Machine-learning estimates, not calculations

Q: What does ML-predicted DFT-HSE06 give for a B–Hf defect pair (B(Zr)–Hf(Zr)) in baddeleyite (ZrO₂)?
A: The binding energy (isolated defects minus complex) for (B(Zr)–Hf(Zr))⁰ from B(Zr)⁰ + Hf(Zr)⁰ is 0 eV.

Q: What does surrogate DFT-HSE06 give for an Al–Cl defect pair (Al(Ga)–Cl(N)) in wurtzite GaN (space group P6₃mc)?
A: The binding energy (isolated defects minus complex) for (Al(Ga)–Cl(N))⁺² from Al(Ga)⁰ + Cl(N)⁺² is 0 eV.

Q: What does ML-predicted DFT-HSE06 give for a Nb–Na defect pair (Nb(Mo)–Naᵢ) in molybdenite (MoS₂) (space group P6₃/mmc)?
A: The binding energy (isolated defects minus complex) for (Nb(Mo)–Naᵢ)⁰ from Nb(Mo)⁻¹ + Naᵢ⁺¹ is 0.38 eV.

Task: estimate the ML-DFT-HSE06 result for an interstitial Ni atom complexed with an interstitial vanadium atom in diamond cubic Si (space group Fd-3m).
Answer: binding energy (isolated defects minus complex) for E_F at the CBM 0.42 eV

Q: What does estimated DFT-r2SCAN give for diffusion of interstitial Sb in rutile GeO₂ (q=+1)?
A: The migration barrier is 1 eV.

Task: estimate the ML-estimated DFT-HSE06 result for a C–Co defect pair (C(Mg)–Coᵢ) in MgO (space group Fm-3m) (remark: shallow levels aren't counted).
Answer: acceptor level (0/-1) above E_v 4.89 eV

Q: What does ML-predicted DFT-HSE06 give for an In–Fe defect pair (In(Hf)–Feᵢ) in monoclinic HfO₂?
A: The binding energy (isolated defects minus complex) for neutral pair from neutral constituents is 3.56 eV.

Task: estimate the ML-predicted DFT-r2SCAN result for Co migration by the interstitial mechanism in Al2O3 (space group C2/m) (θ-phase, charge +1).
Answer: migration barrier 0.3 eV